Estimates, from a fitted model

For each compound: ML-estimated electrical resistivity [μΩ·cm]; ML-estimated thermal conductivity [W m⁻¹ K⁻¹]; ML-estimated bulk modulus K [gigapascals]; ML-estimated shear modulus μ [GPa]; ML-estimated formation enthalpy per atom [eV/atom]
GdInIr2, 57, 16.6, 148, 50, -0.57
SrNi2P (Fm-3m), 30.1, 28.2, 84, 38.3, -0.72
RbLa(FeAs)4, 310, 2.29, 61, 36.3, -0.55
Fe3NiBi, 81, 11.4, 111, 44.2, 0.05
LaO, 20.2, 42.8, 129, 66, -3.13
Ho3Al3Ga2, 56, 16.1, 78, 52, -0.63
CsPd2Se2, 198, 2.61, 26.2, 10.6, -0.68
AgGe, 25.9, 29.5, 80, 26.7, 0.09
Mn5Ir5(SiC)2, 124, 8.7, 211, 90, -0.35
ScInPd2, 33.3, 25.0, 123, 42.3, -0.87
CaSnPd2, 27.7, 28.3, 94, 28.9, -0.80
YbSnRh2, 20.0, 40.0, 159, 53, -0.79
PrZn2Pt2C, 67, 13.1, 148, 50, -0.62
Co2CTiB2, 49.4, 25.4, 245, 117, -0.49
Sc6CoGe2, 128, 2.77, 82, 48.3, -0.70
Ca3Au4Sn13, 41.2, 18.9, 62, 18.2, -0.36
YbCo2B2C, 53, 17.0, 191, 83, -0.47
Hf2InCo (P63/mmc), 60, 15.2, 127, 60, -0.37
ScV6Al6, 60, 12.2, 134, 80, -0.32
Pd1.4Au2.6, 3.76, 197, 173, 39.2, -0.09
CuSi2 (I4/mcm), 16.3, 39.5, 117, 52, 0.01
La3Sn5, 140, 5.2, 58, 29.8, -0.79
HoPr, 85, 10.0, 36.2, 19.1, -0.07
Li3Sn13Rh4, 78, 11.0, 84, 40.3, -0.44
ZrPtAl, 128, 6.5, 169, 63, -1.09
RbFe2P2, 152, 5.4, 49.2, 35.1, -0.55
EuNi2Sb2, 54, 15.6, 71, 33.6, -0.65
Ag0.98As0.02, 2.93, 251, 102, 29.6, 0.00
YTa6Pt2, 113, 9.5, 204, 75, -0.41
Ta7Fe3P8, 132, 5.8, 211, 120, -0.84
TlGeNi3, 71, 12.3, 129, 48.0, -0.16
Sc2InC, 33.6, 27.5, 100, 58, -0.72